A machine-learned model estimated all of the following values to approximate the stated functional; they are not calculations or measurements. Some random noise has been added.

Result for monoclinic ZrO2 containing substitutional Mo on the Zr site and Ru on the Zr sublattice as nearest neighbours (remark: all defects neutral), estimated HSE06 level, binding energy: 1.0 eV.
Checked the estimated r2SCAN work of separation for the Ti(0001)/β-YF3-type YF3(001) stack with 1.0e15 atoms/cm² of H between the layers (remark: not checked against measurements) and got about 0.97 J/m2.
According to estimated r2SCAN+rVV10, the relaxed work of adhesion for Bi(0001) on NiSi(111) (MnP structure) with an amount of S equivalent to 1.86 ML where the two meet (remark: this method has passed no lab check, and failed one on pairs that react) equals 0.8 J/m².
Result for interstitial Ni at the interface between Zr5Ge3 and Ge(110) (remark: an idealized interface), estimated r2SCAN level, segregation energy (energy change on moving the dopant from inside the semiconductor to its most stable interface site): -2.2 eV.
Note on the interface between Pb(111) and Pb-ended PbTiO3(100) (tetragonal perovskite structure) containing a sheet density of 2.4e14 Ti atoms per cm² (remark: this method failed a lab check: a work of adhesion's change between two substrates): relaxed work of separation (cost per unit area of detaching the film, with the impurity on the more favourable face) with estimated r2SCAN+rVV10 is about 0.23 J/m2.
